ML estimates for real and hypothetical materials (not first-principles results):

Fe3CrO6 (Ia-3), Fe migration by the interstitial mechanism, charge: 3, path: the easiest by ML-r2SCAN on a learned potential's paths → migration barrier 1.20 eV
NiPdSb (P4/nmm), Sb hopping between interstitial positions, path: the easiest by ML-r2SCAN on a learned potential's paths → migration barrier 0.56 eV
C7H14O2Cl2 (P1), H migration by the vacancy mechanism, charge: 2, path: the easiest by ML-HSE06 on a learned potential's paths → migration barrier 0.47 eV
Zr4Cr4Si7 (I4/mmm), Si migration by the vacancy mechanism, path: the easiest by ML-r2SCAN on a learned potential's paths → migration barrier 1.28 eV
Eu4Nb3Rh3I6O13 (P6_3mc), Eu hopping between interstitial positions, ion charge: 2, path: the easiest by ML-r2SCAN+rVV10 on a learned potential's paths → migration barrier 2.09 eV
ordered SrTe0.5Se0.5 (R3m), vacancy-mediated Te self-diffusion, ion charge: 2, path: the easiest by ML-HSE06 on a learned potential's paths → migration barrier 1.47 eV
Mo24N13 (Pm), N hopping between interstitial positions, path: the easiest by ML-r2SCAN on a learned potential's paths → migration barrier 2.23 eV
titanium arsenide (P-42m), As hopping between interstitial positions, path: the easiest by ML-r2SCAN on a learned potential's paths → migration barrier 0.45 eV
Sr3In2S3O3 (I4/mmm), O migration by the interstitial mechanism, charge: -2, path: the easiest by ML-r2SCAN on a learned potential's paths → migration barrier 0.66 eV
La3Cu4Al4 (I-43m), vacancy-mediated Cu self-diffusion, path: the easiest by ML-r2SCAN on a learned potential's paths → migration barrier 1.24 eV
Ca3(GaH4)3(GaO3) (Cmc21), Ca migration by the vacancy mechanism, charge: 2, path: the easiest by ML-r2SCAN on a learned potential's paths → migration barrier 1.22 eV
Cu2HgGeS4 (I-42m), Cu migration by the interstitial mechanism, charge: 1, path: the easiest by ML-HSE06 on a learned potential's paths → migration barrier 0.26 eV
Ca4HfN4 (P-1), vacancy-mediated Hf self-diffusion, ion charge: 2, path: the easiest by ML-r2SCAN on a learned potential's paths → migration barrier 2.47 eV
VCuSb (Pnma), Cu migration by the interstitial mechanism, path: the easiest by ML-r2SCAN on a learned potential's paths → migration barrier 0.27 eV
Pu7IrO16 (I-4m2), O migration by the vacancy mechanism, charge: -2, path: the easiest by ML-HSE06 on a learned potential's paths → migration barrier 0.65 eV
rubidium calcium fluoride (Pm-3m), vacancy-mediated F self-diffusion, ion charge: -1, path: the easiest by ML-r2SCAN on a learned potential's paths → migration barrier 0.20 eV
Ca6SiSn2As8 (Pbam), Ca hopping between interstitial positions, ion charge: 2, path: the easiest by ML-r2SCAN+rVV10 on a learned potential's paths → migration barrier 0.72 eV
PbSe (Pnma), Se migration by the vacancy mechanism, charge: -2, path: the easiest by ML-r2SCAN+rVV10 on a learned potential's paths → migration barrier 0.69 eV
C12H7N3OS (Cc), vacancy-mediated C self-diffusion, ion charge: 2, path: the easiest by ML-HSE06 on a learned potential's paths → migration barrier 0.94 eV
CsTlCaCl6 (P312), Ca migration by the vacancy mechanism, charge: 2, path: the easiest by ML-r2SCAN+rVV10 on a learned potential's paths → migration barrier 1.13 eV
Ba2AsAlO5 (P6_3/mmc), Ba hopping between interstitial positions, ion charge: 2, path: the easiest by ML-HSE06 on a learned potential's paths → migration barrier 0.71 eV
CaAg2WS4 (Imm2), vacancy-mediated W self-diffusion, ion charge: 3, path: the easiest by ML-HSE06 on a learned potential's paths → migration barrier 1.53 eV
Ag16InGa7Al8S32 (I-4), Al migration by the vacancy mechanism, charge: 1, path: the easiest by ML-r2SCAN on a learned potential's paths → migration barrier 1.43 eV
Ba3Ti2O7 (I4/mmm), Ba hopping between interstitial positions, ion charge: 2, path: the easiest by ML-r2SCAN on a learned potential's paths → migration barrier 0.90 eV